# Surrogate-model predictions for possibly hypothetical materials

Task: estimate the ML-r2SCAN+D3 result for amorphous S22As12Si7Se59 (remark: a learned potential made the glass).
Answer: estimated gap without tail states 1.87 eV

Task: estimate the ML-r2SCAN with HSE06 band edges result for HfMo2 on top of 3C-SiC(100) (remark: this method failed a lab check).
Answer: electron barrier 0.42 eV